{"formula": "monoclinic BeLa4MgSe10Zn2", "sg": "P21", "xc": "ML-r2SCAN shifted to the HSE06 gap+SOC", "direct absorption at 589 nm [per μm]": 0}
{"formula": "orthorhombic La2RhSi", "sg": "Amm2", "xc": "ML-r2SCAN meta-GGA", "states at Fermi level [per eV per atom]": 0.8}